Compound	Symmetry	System	Theory	Remark	Result
tetragonal intermetallic YZn12 (001) surface	I4/mmm, no. 139	-	ML-r²SCAN	-	specific surface energy 1.20 J/m^2
In0.5Ga0.5As0.9375Sb0.0625/Al0.0625Ga0.9375As0.25Sb0.75 on InP(001)	-	-	ML-HSE06+SOC	this method failed a lab check	valence band offset of the first layer with respect to the second layer -0.51 eV
amorphous Si0.9B0.1O1.95 on Si	-	-	ML-r2SCAN with hybrid band edges	a learned potential made the glass; this method failed a lab check	conduction-band offset ΔEc (barrier for electrons) 3.24 eV
monolayer bismuth oxyiodide supported on iridium oxide (110)	-	-	ML-r2SCAN+rVV10	-	unrelaxed separation energy per unit area 0.72 J/m^2
monoclinic intermetallic LaNiAl	Cm, no. 8	-	ML-r²SCAN	-	ΔEf -0.52 eV atom⁻¹
hexagonal ruthenium(10-10) on cubic iron monosilicide (110)	-	-	ML-r2SCAN+rVV10	this method failed a lab check	work of interfacial separation 5.10 J/m^2
hexagonal intermetallic GdMgCu2	P6_3/mmc, no. 194	copper–magnesium anti-site defect pair, charge: 0	ML-r²SCAN	-	ΔE for site exchange of a nearby atom pair 0.77 eV
MnFeB2	Pmc21	(010) surface	ML-r²SCAN	-	adsorption energy E_ads of F at the r2SCAN level -0.86 eV